Compound, Space group, Case, Theory, Remark, Result
junction between In₀.₂₅Al₀.₅₆₂₅Ga₀.₁₈₇₅As and GaAs (substrate: GaAs(001)), -, -, ML-HSE06 + spin-orbit coupling, this method failed a lab check, valence-band offset (In₀.₂₅Al₀.₅₆₂₅Ga₀.₁₈₇₅As minus GaAs) -0.22 eV
zinc monosulfide, "Fm3̄m, No. 225", (1 0 0) facet, ML-DFT-r2SCAN, -, ionization potential 5.47 eV
Cs₅VW₂O₁₁, "Pmn2₁, No. 31", -, ML-DFT-r2SCAN, without LO-TO splitting, highest optical phonon frequency at Γ 981 cm-1
PtSe₂ monolayer in contact with PdBi₂, -, -, ML-r2SCAN+rVV10 with HSE06 band edges, this method failed a lab check, barrier height ΦBn 0.56 eV
Y₂CH₂, "P3̄m1, No. 164", -, ML-DFT-r2SCAN, -, bulk modulus B 98 GPa
a-Ta₀.₉₄Zr₀.₀₆O₁.₁₅₉N₀.₈₇₄, -, -, ML-DFT-r2SCAN, a learned potential made the glass, static k value 25.6
HfW₂ contact to BP (001), -, -, ML-DFT-r2SCAN, -, γ_int 1.17 J m-2
In0.0625Ga0.9375Sb/In0.625Al0.375As on InAs(001), -, -, ML-HSE06 + spin-orbit coupling, this method failed a lab check, valence-band offset (In₀.₀₆₂₅Ga₀.₉₃₇₅Sb minus In₀.₆₂₅Al₀.₃₇₅As) 0.73 eV
LaSi on AlGaN2(0001), -, -, ML-DFT-r2SCAN, -, γ_int 0.65 J m-2
a-(SiO₂)₀.₆₅₉(Bi₂O₃)₀.₁₂₁(TiO₂)₀.₁₈₅(La₂O₃)₀.₀₃₅, -, -, ML-r2SCAN+rVV10, a learned potential made the glass, elastic modulus (E) 63 GPa
β-Al0.75Ga1.25O3/β-Al1.25In0.25Ga0.5O3 on β-Al0.5Ga1.5O3(010), -, -, an ML model of a dielectric-dependent hybrid + spin-orbit coupling, this method failed a lab check, valence-band offset (β-Al₀.₇₅Ga₁.₂₅O₃ minus β-Al₁.₂₅In₀.₂₅Ga₀.₅O₃) 0.16 eV
Ge₈Ga, "C2, No. 5", -, ML-DFT-r2SCAN, -, shear modulus μ 45.8 GPa
junction between K₀.₅Ag₀.₅TaO₃ and K₀.₅Na₀.₅NbO₃ (substrate: SrZrO₃(001)), -, -, an ML model of a dielectric-dependent hybrid + spin-orbit coupling, this method failed a lab check, valence-band offset (K₀.₅Ag₀.₅TaO₃ minus K₀.₅Na₀.₅NbO₃) -0.06 eV
SnPb₄Se₅, "I4/m, No. 87", temperature: 300, ML-r2SCAN+rVV10, -, direction-averaged phonon thermal conductivity of the isotopically pure crystal at room temperature from the Boltzmann transport equation with r2SCAN 1.20 W/m·K
Li (110)–Sn-terminated CaSnO₃ (010) interface, -, -, ML-r2SCAN+rVV10, this method failed a lab check, separation work 2.80 J m-2
platinum, "Fm3̄m, No. 225", dilute Rh impurity, ML-DFT-r2SCAN, -, solution enthalpy referenced to the pure solute element -0.20 eV
CaCeNb₂O₈, "C2, No. 5", N(O) defect, ML-DFT-HSE06, further charges may be stable, E(0/1-) - E_VBM 1.77 eV
P63mc ZnO(10-10) on Fm-3m Rb2Te(111), -, -, ML-r2SCAN+rVV10, this method failed a lab check, ideal work of separation (W_sep) 0.69 J m-2
ZnSiSbP, "I2₁2₁2₁, No. 24", at T = 300 K, ML-r2SCAN+rVV10, -, lattice thermal conductivity κ_pure of isotopically pure material 16.8 W/m·K
a-(HfO₂)₀.₇₁₈(Na₂O)₀.₂₈₂, -, -, ML-r2SCAN+rVV10, a learned potential made the glass, energy of formation from the elements -3.23 eV/atom
Ac₄Si₂AsO₈Br, "P2₁/m, No. 11", -, ML-r2SCAN+rVV10, -, estimated band-gap energy 2.56 eV
PtTe₂ monolayer in contact with Au (110), -, -, ML-r2SCAN+rVV10 with HSE06 band edges, this method failed a lab check, barrier height ΦBn 0.74 eV
film of GeO₂ (100) (P4₂/mnm) on ThOTe (001) (P4/nmm), -, -, ML-r2SCAN+rVV10, this method failed a lab check, ideal work of separation (W_sep) 0.27 J m-2
P-3m1 SiTe2(0001) on C2/c CaAl4O7(110), -, -, ML-r2SCAN+rVV10 with HSE06 band edges, this method failed a lab check, barrier height ΦBn 3.84 eV